About these data: all values are estimated by a machine-learned model of the named method and are neither calculated nor measured. Some random noise has been added.

The relaxed work of adhesion for a layer of Nb(110) on a substrate of MgO(001) (rock salt type) with B at a dose of 1.1e15 cm^-2 sandwiched between them (remark: not checked against measurements), according to ML-estimated r²SCAN, is about 0.78 J/m^2.
We report the ML-estimated r2SCAN+rVV10 relaxed adhesion energy (work per area to split the interface, minimized over which surface keeps the impurity) for Cr(110) in contact with HfO$_2$(101) (tetragonal zirconia structure) across an interface containing 9.8 atoms of F per square nanometre (remark: this method failed a lab check: a work of adhesion's change between two substrates) as 1.34 J/m^2.
The ML-estimated HSE06 data give the association energy (neutral defects, energy cost of separating the pair) for H on C's site next to interstitial Co in 3C-SiC (F-43m) as 4.5 eV.
In this work, the E_bind for neutral defects (energy cost of separating the pair) for the H_Ge-Co_Ge complex in zinc-blende Si₀.₅Ge₀.₅ (chemically ordered alloy) at the ML-estimated HSE06 level is 0.9 eV.
We report the ML-estimated HSE06 binding energy (positive if they attract) (between neutral defects) for the C_{O}-F_{i} complex in α-quartz GeO2 (P3_121, no. 152) as 3.7 eV.
